Estimated by a model fitted to DFT

estimated r²SCAN+rVV10 predicts that the magnesium(0001)/zircon-structured hafnium silicate (100) interface (remark: this method failed a lab check: a work of adhesion's change between two substrates) has an ideal work of separation (W_sep) of 0.8 J/m^2.
estimated r²SCAN+rVV10 predicts that the CuPd(110)/B-ended rhombohedral MoB2-structured molybdenum diboride (0001) interface (remark: this method has passed no lab check, and failed one on pairs that react) has an ideal work of separation (W_sep) of 3.6 J/m^2.
estimated r²SCAN+rVV10 gives LiPd(10-10)/Al2Ge2O7(110) (remark: this method failed a lab check: work of separation) a separation work of 2 J/m^2.
estimated r²SCAN+rVV10 predicts that Fm-3m CoSi2(111) on C2/m TaSb2(10-1) has a separation work of 1.5 J/m^2.
estimated r²SCAN+rVV10 gives titanium(0001)/indium nitride (0001)A (remark: this method failed a lab check: work of separation) a separation work of 4.2 J/m^2.
estimated r²SCAN+rVV10 predicts that Zr(0001) on V2C(111) (ζ-Fe2N structure) (remark: this method has passed no lab check, and failed one on pairs that react) has an ideal work of separation (W_sep) of 4.2 J/m^2.
estimated r²SCAN+rVV10 gives orthorhombic strontium zirconate (001)/strontium fluoride (110) a separation work of 0.9 J/m^2.
estimated r²SCAN+rVV10 gives niobium carbide (100)/tungsten carbide (10-10) a separation work of 2.6 J/m^2.